ML estimates for known or invented materials

GaAs/GaAs0.5625P0.4375 on In0.5Al0.25Ga0.25As0.3125P0.6875(001) was studied in ML-HSE06 + spin-orbit coupling (remark: this method failed a lab check), where its VBM of GaAs relative to GaAs0.5625P0.4375 equals 0.09 eV.
NaCa6AcF16 (space group P-6m2) was studied in ML-r²SCAN0, where its estimated electronic band gap equals 7.71 eV.
Sr migration by the interstitial mechanism in Sr3NdRhO6 (space group R-3c) (charge: 2, path: the easiest) was studied in ML-r²SCAN on a learned potential's paths, where its migration energy barrier equals 0.29 eV.
Within ML-DFT (r2SCAN), the (010) surface of Mg3NiPr (space group No. 65) is found to have a r²SCAN adsorption energy of N of -1.46 eV.
Within ML-DFT (r2SCAN), Ba(SCH)Cl (space group P21/m) (remark: without LO-TO splitting) is found to have a highest Γ-point phonon frequency of 2945 cm-1.
Within ML-r²SCAN+rVV10, RhSr31Te16S32 (space group No. 1) is found to have a bulk modulus B of 40.2 GPa.
Within ML-hybrid DFT (HSE06), amorphous Sb49W41Mg10 oxynitride with 40% N (remark: a learned potential made the glass) is found to have an estimated band gap E_g including band-tail states of 2.66 eV.
Within ML-r²SCAN+rVV10, Cmcm NbB(010) on F-43m InAs(110) (remark: this method failed a lab check) is found to have a work of separation W_sep of 2.81 J/m^2.
Within ML-DFT (r2SCAN), PaBa2RbO5 (space group No. 71) is found to have a CBM effective mass of 2.08 mₑ.
Ag14ZnAl4Y (space group No. 12) was studied in ML-DFT (r2SCAN), where its unscreened plasma frequency equals 5.01 eV.
The (041) surface of Si4Te2Se3S3 (space group No. 63) was studied in ML-r²SCAN+rVV10, where its surface energy γ equals 0.16 J/m^2.
Within ML-r²SCAN+rVV10, the (100) surface of CeUSbN2 (space group I4mm) is found to have a vacuum work function of 3.50 eV.